Estimated by a model fitted to DFT

When Lu on Hf's site next to interstitial O in monoclinic HfO2 (P21/c) is calculated with ML-hybrid DFT (HSE06) (remark: shallow levels aren't counted), the transition level below conduction band (0/-1) is 4.47 eV.
When Be on Ga's site next to Sr on Ga's site in zinc-blende GaAs (F-43m) is calculated with ML-predicted hybrid DFT (HSE06) (remark: shallow levels aren't counted), the transition level below conduction band (-1/-2) is 0.84 eV.
We ran ML-estimated hybrid DFT (HSE06) on a complex of a lithium-for-indium substitution and a fluorine-for-oxygen substitution in bixbyite In2O3 (remark: shallow levels aren't counted) and found that its transition level below conduction band (+2/+1) is 2.38 eV.
When a complex of a fluorine-for-arsenic substitution and a fluorine-for-arsenic substitution in B3 AlAs is calculated with ML-estimated hybrid DFT (HSE06) (remark: shallow levels aren't counted), the transition level below conduction band (0/-2) is 0.09 eV.
We ran ML-estimated hybrid DFT (HSE06) on a complex of a missing gallium atom and an arsenic-for-oxygen substitution in monoclinic Ga2O3 (remark: shallow levels aren't counted) and found that its transition level below conduction band (+5/+4) is 3.28 eV.